Approximate values: calculated results with some random noise added.

For the highest transition-state energy among solute hops of V_Ni-mediated Au_Ni diffusion in nickel monosilicide (NiSi) (Pnma, orthorhombic), approximate r²SCAN yields 1.9 eV.
Entry for TeO2 on phosphorene: approximate r2SCAN+rVV10 with HSE06 band edges barrier height for electrons going from phosphorene to TeO2 = about 1.1 eV.
Note on a complex of a Mg atom occupying a Ti lattice site and a Mg atom occupying a Ti lattice site in anatase titanium(IV) oxide: metastable (-2/-3) defect level below the bottom of the conduction band with approximate HSE06 is about 2.1 eV.
Checked the approximate HSE06 (+1/0) defect level above the top of the valence band for a complex of P on a lattice site and Sb on a lattice site in diamond cubic elemental silicon (Fd-3m) and got 1.10 eV.
With the approximate dielectric-dependent hybrid + SOC functional, the barrier height for holes going from PbZrO3 to KTaO3 for PbZrO3/KTaO3 on La0.5Bi0.5Sc0.75In0.25O3(001) works out to about 0.87 eV.
